Estimates, from a fitted model

Columns: ML-estimated static dielectric constant; ML-estimated mean atomic volume [Å³]; ML-estimated E_g [electron-volts]
PbSn₀.₁Ti₀.₉O₃ | 130, 12.9, 3.71
AlGdS₃ (Pnma, #62) | 18.5, 20, 2.99
NdO₃Yb (Pnma, #62) | 23.4, 14.1, 3.94
PbSn₀.₂Ti₀.₈O₃ | 195, 13.0, 3.74
Cs₂O₁₉Rb₁₂Se₄ | 7.4, 21, 4.34
CeTa₂H₂CO₆ | 26.8, 12.0, 1.81
La₂S₉SrTa₂ | 27.6, 23, 1.58
BiNbCu₀.₀₀₇Fe₀.₀₀₅₁Pb₀.₀₀₀₉O₄.₀₂₂ | 49.4, 13.6, 2.92
Au₆CoMnO₁₅Tb₂ | 11.2, 13.1, 1.57
Li₂O₇Sb₂Sr | 14.1, 11.6, 3.95
GeNa₆O₈Se | 7.4, 12.7, 4.02
Al₂Cs₂P₂S₉ | 6.8, 28, 3.54
NbNdSe₆Sr₂ | 25.1, 26, 1.09
molybdenum tetrachloride | 5.4, 24, 1.48
O₈SnTi₃ | 47.2, 10.8, 3.19
KAs₄Cl₀.₈Br₀.₂O₆ | 9.6, 17.7, 3.84
H₄Mg₁₀O₂₁Pd₃Si₃ | 7.7, 10.3, 2.98
Cr₄Dy₁₁O₂₆ | 16.9, 12.7, 1.55
Fe₃Li₂O₉Ta₂ | 18.5, 10.8, 2.20
Sr2PrNbO6 | 32.6, 14.7, 3.81
Al₂Bi₂Ga₂O₉ | 14.6, 12.3, 2.99
AsBa₅O₁₅Ta₃ | 21.5, 14.6, 4.12
Sb₄Si₃ | 17.3, 28, 0.68
Na1.35Ag0.65MoO4 | 8.6, 14.0, 3.39